ML estimates for possibly hypothetical materials (not simulated directly)

[ML-r2SCAN+rVV10 with HSE06 band edges] MgRh2O4 (110) (Fd-3m)/Cu2MgSnS4 (100) (I-4) heterointerface: conduction offset (film less substrate) = 1.03 eV
[ML-r2SCAN+rVV10] MoGe4P4 in P-1, #2: absorption of a small sphere in water (700 to 1350 nm) = 2.74 μm²/μm³
[ML-r2SCAN+rVV10] Li3ScGeO5 in Pna21: cohesive energy = 5.32 eV/atom
[ML-r²SCAN] NaK2BP2O8 in P-1, #2: distance to the next conduction band = 1.49 eV
[ML-r²SCAN] KYSbAuS3 in C2, #5, absolute temperature 300 K: frequency below which heat is carried (50%) = 27.6 cm-1
[ML-HSE06] Ba3Sn3O6(BO3)2 in P-62m, #189: electronic polarisability = 29.3 Å³ per formula unit
[ML-HSE06] Na3AmI6 in C2: estimated least direct gap = 1.79 eV
[ML-r2SCAN with spin–orbit coupling] C10H10AuO5N2 in Cm, #8: conduction spin splitting coefficient α = 0.0837 eV Å
[ML-r²SCAN] Tc3Al in Pm-3n, neutral Al vacancy, Al-rich: unrelaxed formation energy = 3.93 eV
[ML-r2SCAN with HSE06 band edges] Ni2In3/ZnS (001) (remark: this method failed a lab check): hole barrier = 1.89 eV
[ML-r²SCAN] Ba8Li16Co3Si9Ge3Sb in Cmmm, #65: interband ε2 (1.25 eV) = 13.4
[ML-r²SCAN] BaMgAg4As2S9 in P-1: mean phonon frequency = 180 cm-1
[ML-r2SCAN with HSE06's shift] amorphous 73.4SiO2-26.6Lu2O3 (mol%) (remark: a learned potential made the glass; this method failed a lab check): refractive index at 633 nm = 1.697
[ML-r²SCAN] Ba8In3GaO12F4 in P1: mean longitudinal polar phonon = 44.5 meV
[ML-r2SCAN+rVV10] LiF (100) (Fm-3m)/Sr2Nb2O7 (010) (Cmc21) junction: shortest distance across = 2.05 Å
[ML-r2SCAN shifted to the HSE06 gap] Ag4ZrSe4 in I-42m: refractive index at 589 nm (across c) = 2.90